Source of all values: a machine-learned model estimating the named method's output, not calculations or measurements. Some random noise has been added.

The short answer is that the ML-DFT-r2SCAN work of separation (relaxed, with the impurity staying on whichever surface gives the lower energy) for the CuZn(110)/Mg-terminated cubic perovskite-type KMgF3(001) stack with F at a dose of 4.2e14 cm^-2 between the layers (remark: not checked against measurements) is 0.4 J m⁻².
For the CuAu(101)-on-ZrO2(001) (tetragonal zirconia type) interface carrying F at 10.1 atoms per nm² (remark: this method failed a lab check: a work of adhesion's change between two substrates), the relaxed work of separation expected from ML-r²SCAN+rVV10 is 1.6 J m⁻².
When Ru(0001) on rhombohedral perovskite-type LaAlO3(10-10) with an amount of O equivalent to 0.12 ML between them (remark: this method failed a lab check: a work of adhesion's change between two substrates) is treated with ML-r²SCAN+rVV10, the relaxed separation work is 1.2 J m⁻².
ML-r²SCAN+rVV10 puts the relaxed work of separation for the Au(111)/TiSi2(001) (C49 type) boundary decorated with 5.1 atoms/nm² of Ti (remark: this method has passed no lab check, and failed one on pairs that react) at 3.13 J m⁻².
